# Surrogate-model predictions for possibly hypothetical materials

compound, functional, remark, hole barrier from NaTaO3 into PbHfO3 [eV]
"junction between NaTaO3 and PbHfO3, strained to KNbO3 (001)", an ML model of a dielectric-dependent hybrid + SOC, this method failed a lab check, -0.9